tetragonal MgAl₂SiN₄ (I4̄2m) by ML-DD-r2SCANH with spin-orbit coupling => estimated band gap 5.4 eV
monoclinic CuSbSe₂ (Pm) by ML-HSE06 => estimated band gap 0.7 eV
rhombohedral RbPuSnS₃ (R3̄) by ML-r2SCAN+rVV10 => energy of formation -1.4 eV per atom
amorphous 86B₂O₃-14Nb₂O₅ (mol%) by ML-r2SCAN (remark: a learned potential made the glass) => static dielectric constant 5.2